Estimated by a model fitted to DFT

## P-6m2 LiPd(10-10) on I4/mcm Mo2B(001)
ML-r²SCAN+rVV10 results
work of separation: 3.8 J/m²

## I-4 Zr3Te(110) on F-43m CdS(110)
ML-r²SCAN+rVV10 results
remark: this method failed a lab check: work of separation
work of separation: 3 J/m²